Surrogate-model predictions

Compound  Theory  Remark  Result
cubic MgAu(110) grown on cubic SrHg(110)  estimated r2SCAN+rVV10  -  work of interfacial separation 1.49 J/m2
cubic LiBr(110) grown on rhombohedral NdAlO3(10-14)  estimated r2SCAN+rVV10  -  work of interfacial separation 0.87 J/m2
trirutile-type MgTa2O6(100) grown on cubic KHgF3(110)  estimated r2SCAN+rVV10  -  work of interfacial separation 1.32 J/m2
orthorhombic ZrPtGe(001) grown on monoclinic MgGeO3(11-1)  estimated r2SCAN+rVV10  this method failed a lab check: work of separation  work of interfacial separation 1.92 J/m2
B2 HoHg(111) grown on face-centered cubic Al(111)  estimated r2SCAN+rVV10  -  work of interfacial separation 2.11 J/m2
cubic K2PdCl6(111) grown on rhombohedral La2GeI2(0001)  estimated r2SCAN+rVV10  -  work of interfacial separation 0.2 J/m2
trigonal CaMg2Sb2(10-11) grown on trigonal Te(10-10)  estimated r2SCAN+rVV10  -  work of interfacial separation 0.44 J/m2
cubic NiMnSb(110) grown on monoclinic CoGe(110)  estimated r2SCAN+rVV10  -  work of interfacial separation 2.68 J/m2
Pb(001) on Si2N2O(010) (sinoite structure)  estimated r2SCAN+rVV10  this method failed its lab check  work of separation (WoS) 0.8 J/m2
I-4 Ti3Ge(110) on P42/mnm MoO2(001)  estimated r2SCAN+rVV10  -  work of interfacial separation 3.58 J/m2
tetragonal NbAs(001) grown on tetragonal Hf5Te4(110)  estimated r2SCAN+rVV10  -  work of interfacial separation 2.51 J/m2
Pnnm Pd2B(110) on Pm-3m PbTiO3(110)  estimated r2SCAN+rVV10  this method failed a lab check: work of separation  work of interfacial separation 1.15 J/m2
YF3(001) covered by Al(111)  estimated r2SCAN+rVV10  this method failed a lab check: a work of adhesion's change between two substrates  work of separation (WoS) 0.58 J/m2
trigonal NiTe2(0001) grown on monoclinic TaS3(10-2)  estimated r2SCAN+rVV10  -  work of interfacial separation 0.23 J/m2
tetragonal TaAs(001) grown on tetragonal FePt(101)  estimated r2SCAN+rVV10  -  work of interfacial separation 4.91 J/m2
cubic NiAl(110) grown on trigonal Ce2N2Se(01-11)  estimated r2SCAN+rVV10  this method failed a lab check: work of separation  work of interfacial separation 1.58 J/m2
rhombohedral YI3(0001) grown on trigonal ZrSe2(0001)  estimated r2SCAN+rVV10  -  work of interfacial separation 0.2 J/m2
tetragonal CaMoO4(001) grown on NaCl-type KI(100)  estimated r2SCAN+rVV10  -  work of interfacial separation 0.4 J/m2
CsCl-type TbMg(100) grown on tetragonal TaP(001)  estimated r2SCAN+rVV10  -  work of interfacial separation 3.61 J/m2
cubic ZrN(100) grown on cubic SnTe(110)  estimated r2SCAN+rVV10  this method failed a lab check: work of separation  work of interfacial separation 1.15 J/m2
tetragonal Zr2Si(211) grown on δ-TaNi3(100)  estimated r2SCAN+rVV10  -  work of interfacial separation 4.06 J/m2
trigonal Sm2O2S(01-11) grown on α-BaCu2Se2(001)  estimated r2SCAN+rVV10  -  work of interfacial separation 0.88 J/m2
I4/mmm Gd2BiO2(001) on F-43m LiZnP(110)  estimated r2SCAN+rVV10  this method failed a lab check: work of separation  work of interfacial separation 1.44 J/m2
I41md NbP(101) on Pm-3m HfRu(110)  estimated r2SCAN+rVV10  -  work of interfacial separation 3.78 J/m2